Surrogate-model predictions

ML-r2SCAN+rVV10 gives S-terminated Ti2SC(0001) covered by Ba(110) (remark: this method has passed no lab check, and failed one on pairs that react) a reversible work per unit area to separate the interface into two free surfaces of 2.3 J m-2.

ML-r2SCAN+rVV10 gives R-3 Zn2SiO4(11-20) on I-43d Bi4Si3O12(110) a work per unit area to separate the interface into two free surfaces of 1.2 J m-2.

ML-r2SCAN+rVV10 predicts that a film of Ta(111) (Im-3m) on Ru(10-11) (P63/mmc) has a work per unit area to separate the interface into two free surfaces of 5.5 J m-2.

ML-r2SCAN+rVV10 predicts that P-6m2 WN(10-10) on Pm-3m HoMg(110) has a work per unit area to separate the interface into two free surfaces of 3.1 J m-2.

ML-r2SCAN+rVV10 predicts that P63/mmc Mg(10-11) on P42/mnm GeO2(110) (remark: this method failed a lab check: work of separation) has a work per unit area to separate the interface into two free surfaces of 1.9 J m-2.

ML-r2SCAN+rVV10 gives P4/mmm CoPt(001) on Fd-3m PrPt2(110) a work per unit area to separate the interface into two free surfaces of 4.1 J m-2.

ML-r2SCAN+rVV10 predicts that Pm-3m HoTl(110) on P4/mbm Hf3Si2(100) has a work per unit area to separate the interface into two free surfaces of 2.7 J m-2.

ML-r2SCAN+rVV10 gives a film of Pm(0001) (P63/mmc) on Ti3Al(0001) (P63/mmc) a work per unit area to separate the interface into two free surfaces of 2.8 J m-2.